Task: estimate the ML-r2SCAN meta-GGA result for orthorhombic BaSb<sub>2</sub>O<sub>3</sub>(PO<sub>4</sub>)<sub>2</sub> (space group Pbam, No. 55).
Answer: band gap pressure coefficient 79 meV/GPa

Task: estimate the ML-r²SCAN+rVV10 result for LaAgTeSe (space group P21/c).
Answer: band gap pressure coefficient -27 meV/GPa

Q: What does ML-r²SCAN+rVV10 give for trigonal LuSbBr<sub>3</sub> (space group P-3, No. 147)?
A: The band gap pressure coefficient is -125 meV/GPa.

Q: What does ML-r²SCAN+rVV10 give for monoclinic BiAs<sub>3</sub>O<sub>6</sub> (space group Cm, No. 8)?
A: The band gap pressure coefficient is -37 meV/GPa.

Task: estimate the ML-r²SCAN+U result for triclinic Cu<sub>7</sub>V<sub>6</sub>O<sub>19</sub> (space group P-1, No. 2).
Answer: band gap pressure coefficient 0 meV/GPa

Q: What does ML-r2SCAN meta-GGA give for trigonal LaCe<sub>2</sub>Y<sub>2</sub>Cu<sub>5</sub>O<sub>11</sub> (space group P-3m1, No. 164)?
A: The band gap pressure coefficient is 12 meV/GPa.

Q: What does ML-r2SCAN meta-GGA give for monoclinic TlPOF<sub>4</sub> (space group P2<sub>1</sub>/c, No. 14)?
A: The band gap pressure coefficient is -31 meV/GPa.

Q: What does ML-r²SCAN+rVV10 give for triclinic C<sub>20</sub>H<sub>12</sub>Cd<sub>3</sub>F<sub>2</sub>O<sub>12</sub> (space group P-1, No. 2)?
A: The band gap pressure coefficient is -54 meV/GPa.

Task: estimate the ML-r2SCAN meta-GGA result for tetragonal cadmium zinc thiocyanate (space group I-4, No. 82).
Answer: band gap pressure coefficient -100 meV/GPa

Task: estimate the ML-r2SCAN meta-GGA result for cubic PbIn<sub>8</sub>O<sub>8</sub> (space group Fm-3m, No. 225).
Answer: band gap pressure coefficient 21 meV/GPa

Task: estimate the ML-r²SCAN+rVV10 result for orthorhombic InScSn<sub>2</sub>S<sub>5</sub> (space group Cmc2<sub>1</sub>, No. 36).
Answer: band gap pressure coefficient -111 meV/GPa

Q: What does ML-r2SCAN meta-GGA give for BaSrMgHgO4 (space group Cmcm)?
A: The band gap pressure coefficient is 21 meV/GPa.

Q: What does ML-r²SCAN+rVV10 give for LiIn5Se8 (space group Pmma)?
A: The band gap pressure coefficient is 67 meV/GPa.

Q: What does ML-r²SCAN+rVV10 give for triclinic C<sub>14</sub>H<sub>10</sub>Bi<sub>2</sub>NiSe<sub>4</sub>P<sub>4</sub> (space group P-1, No. 2)?
A: The band gap pressure coefficient is -62 meV/GPa.

Task: estimate the ML-r2SCAN meta-GGA result for trigonal CsBe<sub>2</sub>SbF<sub>8</sub> (space group P-3, No. 147).
Answer: band gap pressure coefficient 3 meV/GPa

Task: estimate the ML-r²SCAN+rVV10 result for C14H16AgN8O10 (space group No. 2).
Answer: band gap pressure coefficient -37 meV/GPa

Task: estimate the ML-r2SCAN meta-GGA result for triclinic Fr<sub>4</sub>SnGe<sub>3</sub>I<sub>4</sub>O<sub>24</sub> (space group P1, No. 1).
Answer: band gap pressure coefficient 63 meV/GPa

Q: What does ML-r2SCAN meta-GGA give for monoclinic potassium digermanate (space group P2<sub>1</sub>/c, No. 14)?
A: The band gap pressure coefficient is 61 meV/GPa.

Task: estimate the ML-r²SCAN+U result for monoclinic Zn<sub>2</sub>Cr<sub>2</sub>Ge<sub>4</sub>O<sub>13</sub> (space group P2<sub>1</sub>/c, No. 14).
Answer: band gap pressure coefficient 24 meV/GPa

Task: estimate the ML-r²SCAN+U result for tetragonal Sr<sub>2</sub>TaVO<sub>6</sub> (space group I4/m, No. 87).
Answer: band gap pressure coefficient -13 meV/GPa

Task: estimate the ML-r²SCAN+rVV10 result for triclinic C<sub>7</sub>H<sub>8</sub>CuMnCl<sub>2</sub>O<sub>2</sub> (space group P-1, No. 2).
Answer: band gap pressure coefficient -3 meV/GPa

Q: What does ML-r2SCAN meta-GGA give for trigonal SrAgRhF<sub>6</sub> (space group P312, No. 149)?
A: The band gap pressure coefficient is -2 meV/GPa.

Q: What does ML-r²SCAN+U give for monoclinic Cs<sub>2</sub>K<sub>4</sub>V<sub>3</sub>O<sub>3</sub>F<sub>18</sub> (space group C2/m, No. 12)?
A: The band gap pressure coefficient is -9 meV/GPa.

Task: estimate the ML-r2SCAN meta-GGA result for tetragonal VIrPb (space group I-42m, No. 121).
Answer: band gap pressure coefficient 4 meV/GPa